Estimates, from a fitted model

# ML-estimated coefficient of thermal expansion [10⁻⁶/K]
Co₀.₄₈Mn₀.₅₂, 11
CoGe₂, 14
Li₂Bi₂SnS₆, 17
RbCr(SiO₃)₂, 9
V₀.₉W₀.₁O₂, 11
Cd0.94Mg0.06, 30
triclinic V₂Cu₃In₄O₁₄ (space group P-1), 6.5
BaLi0.4K0.6F2.8O0.1, 28
Rh₀.₀₃Bi₀.₉₇, 15
Zr2SeB, 8
Al₂GeO₅, 7.3